Machine-learning estimates, not calculations

{"formula": "Ta3Al2C(100) deposited on CsO(011)", "xc": "ML-r2SCAN+rVV10", "remark": "this method failed a lab check: work of separation", "work of separation [J/m²]": 0.96}
{"formula": "ZrSiO4(100) deposited on BaZnO2(10-10)", "xc": "ML-r2SCAN+rVV10", "work of separation [J/m²]": 1.73}
{"formula": "Os(0001) bonded to YB6(111)", "xc": "ML-r2SCAN+rVV10", "remark": "this method has passed no lab check, and failed one on pairs that react", "work of separation [J/m²]": 3.5}
{"formula": "Pm-3m NdB6(111) on Fm-3m BaF2(111)", "xc": "ML-r2SCAN+rVV10", "remark": "this method failed a lab check: work of separation", "work of separation [J/m²]": 0.59}
{"formula": "LiPd(10-10) deposited on YbSi2(11-20)", "xc": "ML-r2SCAN+rVV10", "work of separation [J/m²]": 2.77}
{"formula": "SrHg(110) deposited on AgGaS2(101)", "xc": "ML-r2SCAN+rVV10", "remark": "this method failed a lab check: work of separation", "work of separation [J/m²]": 1.57}
{"formula": "ScAl3(111) deposited on NbSe2(0001)", "xc": "ML-r2SCAN+rVV10", "work of separation [J/m²]": 1.66}
{"formula": "P63/mmc Mo2GaC(0001) on I4/mmm WSi2(110)", "xc": "ML-r2SCAN+rVV10", "work of separation [J/m²]": 5.15}
{"formula": "I4/mmm In(110) on P42/mnm TiO2(101)", "xc": "ML-r2SCAN+rVV10", "remark": "this method failed a lab check: work of separation", "work of separation [J/m²]": 0.58}
{"formula": "P41212 MgAs4(101) on Fm-3m BaO(100)", "xc": "ML-r2SCAN+rVV10", "work of separation [J/m²]": 0.73}
{"formula": "Fd-3m ZnGa2O4(110) on Imma MgB7(010)", "xc": "ML-r2SCAN+rVV10", "work of separation [J/m²]": 3.48}
{"formula": "Pm-3m FeNi3(100) on Cmcm CaSO4(010)", "xc": "ML-r2SCAN+rVV10", "remark": "this method failed a lab check: work of separation", "work of separation [J/m²]": 0.61}
{"formula": "Fd-3m ZrW2(100) on I4/mmm TiH2(101)", "xc": "ML-r2SCAN+rVV10", "work of separation [J/m²]": 3.23}
{"formula": "WC(10-11) deposited on K2O(111)", "xc": "ML-r2SCAN+rVV10", "remark": "this method failed a lab check: work of separation", "work of separation [J/m²]": 0.65}
{"formula": "Ti(0001) deposited on NaI(110)", "xc": "ML-r2SCAN+rVV10", "remark": "this method failed a lab check: work of separation", "work of separation [J/m²]": 0.82}
{"formula": "V2AlC(0001) deposited on Nb2O5(111)", "xc": "ML-r2SCAN+rVV10", "remark": "this method failed a lab check: work of separation", "work of separation [J/m²]": 3.35}